Task: estimate the ML-DFT (r2SCAN) result for Ge2 La3 Sc1 (Immm).
Answer: formation energy -0.72 eV/atom

Task: estimate the ML-DFT (r2SCAN) result for Ir1 La2 Sc4 Sn3 (P-4m2).
Answer: formation energy -0.79 eV/atom

Task: estimate the ML-DFT (r2SCAN) result for As1 Gd1 O3 (R-3c).
Answer: formation energy -2.43 eV/atom

Q: What does ML-DFT (r2SCAN) give for As4 O1 S1 Sn6 (P1)?
A: The formation energy is -0.26 eV/atom.

Task: estimate the ML-r²SCAN+rVV10 result for Ag1 As1 Cs2 N1 Te3 (P3).
Answer: formation energy -0.47 eV/atom

Task: estimate the ML-DFT (r2SCAN) result for As1 Ca3 Cs1 Si1 (P4/nmm).
Answer: formation energy -0.77 eV/atom

Task: estimate the ML-DFT (r2SCAN) result for Nb2 Te4 V1 (C2/m).
Answer: formation energy -0.57 eV/atom

Task: estimate the ML-r²SCAN+rVV10 result for S1 Sb4 Si2 Sn4 Te17 (P23).
Answer: formation energy -0.15 eV/atom

Q: What does ML-DFT-LDA give for La4Pt3Cu (Pmm2)?
A: The formation energy is -0.95 eV/atom.

Task: estimate the ML-r²SCAN+rVV10 result for Ba1 In4 Se7 (Pmn2_1).
Answer: formation energy -0.94 eV/atom

Task: estimate the ML-DFT (r2SCAN) result for Nb3 W13 (Amm2).
Answer: formation energy -0.04 eV/atom

Q: What does ML-r²SCAN+U give for Bi2 Fe3 Li5 O10 (P1)?
A: The formation energy is -1.76 eV/atom.

Q: What does ML-r²SCAN+rVV10 give for Sr2Al2GeO7 (P21)?
A: The formation energy is -3.07 eV/atom.

Q: What does ML-r²SCAN+rVV10 give for CuNi2Se3 (P21/m)?
A: The formation energy is -0.25 eV/atom.

Task: estimate the ML-r²SCAN+rVV10 result for Er1 Ge2 Mn2 (P1).
Answer: formation energy -0.55 eV/atom

Task: estimate the ML-r²SCANh result for Al1 Mg1 P2 Rb1 (P2/c).
Answer: formation energy -0.82 eV/atom

Task: estimate the ML-DFT (r2SCAN) result for Mg1 P1 Pd1 (I-4m2).
Answer: formation energy -0.63 eV/atom

Q: What does ML-r²SCAN+U give for Co2 F18 Mg1 Ni6 (P4_2/mnm)?
A: The formation energy is -2.49 eV/atom.

Q: What does ML-DFT (r2SCAN) give for In1 N5 Si3 (P6_3/mmc)?
A: The formation energy is -0.73 eV/atom.

Task: estimate the ML-B3LYP result for Be1 O2 Zn1 (Pmc2_1).
Answer: formation energy -2.27 eV/atom

Q: What does ML-DFT (r2SCAN) give for Zr2RhCo (Amm2)?
A: The formation energy is -0.52 eV/atom.

Q: What does ML-DFT (r2SCAN) give for Al1 Sb5 Ti10 (I422)?
A: The formation energy is -0.56 eV/atom.

Task: estimate the ML-r²SCAN+rVV10 result for C8H22MnGe2 (P-1).
Answer: formation energy -0.11 eV/atom

Q: What does ML-DFT (r2SCAN) give for Al5 Ni1 Sc1 (P4/mmm)?
A: The formation energy is -0.50 eV/atom.